# Approximate values from a learned model for possibly hypothetical materials (not calculations)

ML-r²SCAN run on crystalline MoTaN2/a-Al2O3 gate stack (remark: a learned potential made the glass) finished: unrelaxed W_sep = 1.25 J/m2
ML-r²SCAN run on Ni3Pt/a-ZrO2 gate stack (remark: a learned potential made the glass) finished: unrelaxed W_sep = 1.90 J/m2
ML-r²SCAN run on Al3Ga on amorphous Al2O3 with 4.5 O/nm² between them (remark: a learned potential made the glass) finished: unrelaxed W_sep = 2.64 J/m2
ML-r²SCAN run on crystalline V3WN4/a-HfO2 gate stack (remark: a learned potential made the glass) finished: unrelaxed W_sep = 2.00 J/m2
ML-r²SCAN run on Rh3Mo/a-SiO2 gate stack (remark: a learned potential made the glass) finished: unrelaxed W_sep = 0.75 J/m2
ML-r²SCAN run on Mg3Hf/a-Al2O3 gate stack (remark: a learned potential made the glass) finished: unrelaxed W_sep = 1.66 J/m2
ML-r²SCAN run on crystalline TiVN2 on amorphous HfSiO4 (remark: a learned potential made the glass) finished: unrelaxed W_sep = 0.95 J/m2
ML-r²SCAN run on MoSi3 on amorphous SiO2 (remark: a learned potential made the glass) finished: unrelaxed W_sep = 0.45 J/m2